Rough figures, taken from calculations and perturbed at random.

Density functional theory with approximate DFT-HSE06 puts the metastable (1+/0) thermodynamic transition level above the valence band edge for the C–N complex (C_i–N_i) in 4H-silicon carbide at 2.48 eV.
For the metastable (3+/2+) thermodynamic transition level above the valence band edge of In on Ga's site next to interstitial Ga in wurtzite GaN (P63mc), approximate DFT-r2SCAN yields about 1.7 eV.
The metastable (3+/2+) thermodynamic transition level above the valence band edge that approximate DFT-r2SCAN assigns to the Hf–N complex (HfAl–NO) in sapphire (alumina) is -0.25 eV.
For a N-site vacancy (VN) in orthorhombic disilicon dinitride oxide (Cmc21) (remark: v_N(+3) can rearrange into a lower defect; v_N can rearrange into a lower defect), the metastable (3+/2+) thermodynamic transition level above the valence band edge expected from approximate DFT-r2SCAN is 0.7 eV.
The approximate DFT-HSE06 result for the metastable (1+/0) thermodynamic transition level above the valence band edge of Si on Al's site next to Si on Al's site in wurtzite AlN (P63mc) is about 4.9 eV.
